Q: What does ML-r2SCAN give for NaHf12In3N13 [P6_3/mmc, No. 194]?
A: The vibrational Helmholtz energy A_vib at 600 K is -82 meV atom⁻¹.

Task: estimate the ML-r2SCAN result for SrZrAl2GeO8 [Imm2].
Answer: vibrational Helmholtz energy A_vib at 600 K -27 meV atom⁻¹

Q: What does ML-r2SCAN give for Gd3NiGaS7 [P6_3, No. 173]?
A: The vibrational Helmholtz energy A_vib at 600 K is -139 meV atom⁻¹.

Task: estimate the ML-r2SCAN+rVV10 result for ordered MgSnSb1.5P0.5 [C2, No. 5].
Answer: vibrational Helmholtz energy A_vib at 600 K -178 meV atom⁻¹

Task: estimate the ML-r2SCAN+rVV10 result for BaSc2Hf4Se12 [P-31m, No. 162].
Answer: vibrational Helmholtz energy A_vib at 600 K -192 meV atom⁻¹

Task: estimate the ML-r2SCAN result for calcium hexafluoroplatinate [P-31c, No. 163].
Answer: vibrational Helmholtz energy A_vib at 600 K -91 meV atom⁻¹

Q: What does ML-r2SCAN give for Ba2TcO4 [I4/mmm]?
A: The vibrational Helmholtz energy A_vib at 600 K is -93 meV atom⁻¹.

Task: estimate the ML-r2SCAN result for SrRh3 [P-4m2, No. 115].
Answer: vibrational Helmholtz energy A_vib at 600 K -191 meV atom⁻¹

Q: What does ML-r2SCAN give for SrMg2Ge2 [I4/mmm, No. 139]?
A: The vibrational Helmholtz energy A_vib at 600 K is -161 meV atom⁻¹.

Task: estimate the ML-r2SCAN+rVV10 result for ZnHgTe2 [R3m].
Answer: vibrational Helmholtz energy A_vib at 600 K -250 meV atom⁻¹

Q: What does ML-r2SCAN+U give for Co3Nb(PO4)4 [Pmma, No. 51]?
A: The vibrational Helmholtz energy A_vib at 600 K is -5 meV atom⁻¹.

Q: What does ML-r2SCAN+rVV10 give for Cd5Sb2Te5P2 [Cm, No. 8]?
A: The vibrational Helmholtz energy A_vib at 600 K is -225 meV atom⁻¹.

Task: estimate the ML-r2SCAN+U result for Pr2Sr(SO4)2(TeO3)2 [P-1, No. 2].
Answer: vibrational Helmholtz energy A_vib at 600 K -47 meV atom⁻¹

Q: What does ML-r2SCAN give for YPd3 [Pm-3m, No. 221]?
A: The vibrational Helmholtz energy A_vib at 600 K is -190 meV atom⁻¹.

Q: What does ML-r2SCAN give for La2ThO4Te [P4/mmm, No. 123]?
A: The vibrational Helmholtz energy A_vib at 600 K is -116 meV atom⁻¹.

Q: What does ML-r2SCAN give for Lu5Pd2O12 [C2/m, No. 12]?
A: The vibrational Helmholtz energy A_vib at 600 K is -57 meV atom⁻¹.

Q: What does ML-r2SCAN give for ordered Ba3Al1.5Ga1.5N5 [P2, No. 3]?
A: The vibrational Helmholtz energy A_vib at 600 K is -80 meV atom⁻¹.

Q: What does ML-r2SCAN+rVV10 give for Sr4HgTe5 [I4/mmm, No. 139]?
A: The vibrational Helmholtz energy A_vib at 600 K is -256 meV atom⁻¹.

Task: estimate the ML-r2SCAN result for Er2Cu(SeO4)2(TeO3)2 [P-1, No. 2].
Answer: vibrational Helmholtz energy A_vib at 600 K -57 meV atom⁻¹

Q: What does ML-r2SCAN+rVV10 give for Ag2MgSnTe4 [I41/amd]?
A: The vibrational Helmholtz energy A_vib at 600 K is -241 meV atom⁻¹.

Task: estimate the ML-r2SCAN+U result for SrY2Ti2Sn2O12 [R-3m, No. 166].
Answer: vibrational Helmholtz energy A_vib at 600 K -54 meV atom⁻¹

Task: estimate the ML-r2SCAN+U result for ordered NaSi0.5Ge0.5AgF6 [I222, No. 23].
Answer: vibrational Helmholtz energy A_vib at 600 K -97 meV atom⁻¹

Task: estimate the ML-r2SCAN result for ZnBiScO4 [C2/c, No. 15].
Answer: vibrational Helmholtz energy A_vib at 600 K -77 meV atom⁻¹

Task: estimate the ML-r2SCAN+rVV10 result for KLaSiS4 [P2_1, No. 4].
Answer: vibrational Helmholtz energy A_vib at 600 K -136 meV atom⁻¹

Task: estimate the ML-r2SCAN result for Rb3Ga2(VO4)3 [R3m, No. 160].
Answer: vibrational Helmholtz energy A_vib at 600 K -72 meV atom⁻¹

Q: What does ML-r2SCAN give for TmCrGe [P2_1/m, No. 11]?
A: The vibrational Helmholtz energy A_vib at 600 K is -168 meV atom⁻¹.

Q: What does ML-r2SCAN give for Cu3Si3SnRhSe4 [Pca2_1, No. 29]?
A: The vibrational Helmholtz energy A_vib at 600 K is -148 meV atom⁻¹.

Task: estimate the ML-r2SCAN result for CaZn2O3 [Immm, No. 71].
Answer: vibrational Helmholtz energy A_vib at 600 K -80 meV atom⁻¹

Q: What does ML-r2SCAN+U give for Ta(SeO4)F [C2/c, No. 15]?
A: The vibrational Helmholtz energy A_vib at 600 K is -61 meV atom⁻¹.

Q: What does ML-r2SCAN+rVV10 give for Rb2CdBr2Cl2 [I4/mmm, No. 139]?
A: The vibrational Helmholtz energy A_vib at 600 K is -246 meV atom⁻¹.

Task: estimate the ML-r2SCAN+rVV10 result for C7H5NdO7S [P-1].
Answer: vibrational Helmholtz energy A_vib at 600 K 91 meV atom⁻¹

Q: What does ML-r2SCAN give for CaMgAu [Pnma]?
A: The vibrational Helmholtz energy A_vib at 600 K is -189 meV atom⁻¹.